Estimated by a model fitted to DFT

crystal  symmetry  system  theory  result
zircon, ZrSiO4  -  substitutional Cl on the O sublattice diffusing with a O vacancy carrying total charge +1  estimated r2SCAN  migration barrier 4.11 eV
ZrO2  P42/nmc  interstitially diffusing Cr in the +2 charge state, tetragonal  ML-predicted r2SCAN  energy barrier for diffusion (excluding formation) 2.22 eV
In0.5Ga0.5As, with In and Ga in alternate (001) planes (the real alloy is mostly random)  -  Fe in interstitial configuration in charge state +3  surrogate HSE06  hopping barrier for long-range diffusion 0.85 eV
Si3N4  P63/m  0 state of Be atom at an interstitial site, β-phase  ML-predicted HSE06  migration enthalpy 0.62 eV
SnO2  -  interstitially diffusing In with charge +1, rutile  ML-HSE06  migration barrier 0.63 eV
4H-SiC  -  Zn_Si–V_Si pair with charge +2  surrogate r2SCAN  migration barrier 4.44 eV
Al2O3  C2/m  interstitial Mn diffusion, θ-phase, charge +3  surrogate r2SCAN  migration barrier 1 eV
rutile TiO2  -  -1 state of the Sb interstitial  surrogate HSE06  diffusion barrier 1.12 eV
silicon  -  Al_int with charge +3  surrogate r2SCAN  migration barrier 1.14 eV
TiN  Fm-3m  vanadium migration by the vacancy mechanism, rock-salt, on N's site, paired with a vacancy of N  ML-DFT (r2SCAN)  migration barrier 3.65 eV
C  -  interstitial Si atom [+4], diamond-cubic  ML-predicted HSE06  hopping barrier for long-range diffusion 2.8 eV
AlN  P63mc  Se migration by the interstitial mechanism, wurtzite, charge 0  estimated HSE06  hopping barrier for long-range diffusion 1.46 eV
ZnO  P63mc  interstitial Cr atom [+1], wurtzite  ML-HSE06  rate-limiting migration barrier 0.83 eV
Sc2O3  Ia-3  migration of interstitial Zr, bixbyite, charge +4  ML-r2SCAN  migration barrier 2.29 eV
Nb  Im-3m  Hf migration by the vacancy mechanism, bcc, on Nb's site, paired with a vacancy of Nb  ML-r2SCAN  migration barrier 1.05 eV
Ge  -  Ti in interstitial configuration carrying total charge +4, diamond-cubic  estimated r2SCAN  hopping barrier for long-range diffusion 1.11 eV